# Surrogate-model predictions for materials that may not exist

We ran ML-r²SCAN on a-Y₂O₃–SiO₂–Al₂O₃ (35.7 mol% Y₂O₃, 45 mol% SiO₂, 19.4 mol% Al₂O₃) (remark: a learned potential made the glass) and found that its per-atom formation energy is -3.40 eV per atom.
We ran ML-r²SCAN on a-SiO₂–Ta₂O₅–Y₂O₃–Al₂O₃ (74.2 mol% SiO₂, 18.2 mol% Ta₂O₅, 4.4 mol% Y₂O₃, 3.1 mol% Al₂O₃) (remark: a learned potential made the glass) and found that its per-atom formation energy is -2.99 eV per atom.
We ran ML-r2SCAN+D3 on a-Ge₃₄Te₂₉Se₃₇ (at.%) (remark: a learned potential made the glass) and found that its per-atom formation energy is -0.07 eV per atom.
When a-Si₁₀Sb₂₉Te₆₁ (at.%) is calculated with ML-r2SCAN+D3 (remark: a learned potential made the glass), the per-atom formation energy is 0.01 eV per atom.
We ran ML-r2SCAN+D3 on a-Si₂₄Sb₂₄Te₅₂ (at.%) (remark: a learned potential made the glass) and found that its per-atom formation energy is 0.01 eV per atom.
When a-Ta₀.₄₃Si₀.₃₁La₀.₂₆O₁.₆₂N₀.₃₁ is calculated with ML-r²SCAN (remark: a learned potential made the glass), the per-atom formation energy is -2.84 eV per atom.
When a-Ga₁₀Ge₂₀As₈Se₃₉S₂₃ (at.%) is calculated with ML-r2SCAN+D3 (remark: a learned potential made the glass), the per-atom formation energy is -0.28 eV per atom.
We ran ML-r2SCAN+D3 on a-As₁₉Sb₂₄Te₂₈Se₂₉ (at.%) (remark: a learned potential made the glass) and found that its per-atom formation energy is -0.03 eV per atom.
When a-Si₁₃Sb₁₂S₇₅ (at.%) is calculated with ML-r2SCAN+D3 (remark: a learned potential made the glass), the per-atom formation energy is -0.27 eV per atom.
When amorphous La57Si26Al17 oxynitride with 20% N is calculated with ML-r²SCAN (remark: a learned potential made the glass), the per-atom formation energy is -3.00 eV per atom.
We ran ML-r²SCAN on a-Si₀.₆₁Mg₀.₂₈Y₀.₁₁O₀.₉N₀.₅₁ (remark: a learned potential made the glass) and found that its per-atom formation energy is -2.31 eV per atom.
We ran ML-r²SCAN on amorphous Si59Mg41 oxynitride with 34% N (remark: a learned potential made the glass) and found that its per-atom formation energy is -2.24 eV per atom.
When a-Si₀.₅₇Sr₀.₂₃Ta₀.₂O₁.₄₃N₀.₂₉ is calculated with ML-r²SCAN (remark: a learned potential made the glass), the per-atom formation energy is -2.67 eV per atom.
We ran ML-r²SCAN on a-SiO₂–La₂O₃–Al₂O₃ (56.1 mol% SiO₂, 23.7 mol% La₂O₃, 20.1 mol% Al₂O₃) (remark: a learned potential made the glass) and found that its per-atom formation energy is -3.28 eV per atom.
When a-MgO–SiO₂–SrO (54 mol% MgO, 31 mol% SiO₂, 15 mol% SrO) is calculated with ML-r²SCAN (remark: a learned potential made the glass), the per-atom formation energy is -3.00 eV per atom.
When a-Mg₁₆Ga₅As₄₀Se₃₉ (at.%) is calculated with ML-r2SCAN+D3 (remark: a learned potential made the glass), the per-atom formation energy is -0.39 eV per atom.